According to ML-r²SCAN, Mo1 Na2 O4 (Pnma) has a highest longitudinal phonon frequency at gamma of 952 cm-1.

According to ML-r2SCAN+rVV10, Al1 Bi1 Se5 Sr2 (Cmc2₁) has a highest longitudinal phonon frequency at gamma of 411 cm-1.

At the ML-r2SCAN+U level, RaMn(CO3)F2 (P63/m) shows a highest longitudinal phonon frequency at gamma of 1555 cm-1.

According to ML-r²SCAN, Ba3(GaO3)2 (Pnnm) has a highest longitudinal phonon frequency at gamma of 711 cm-1.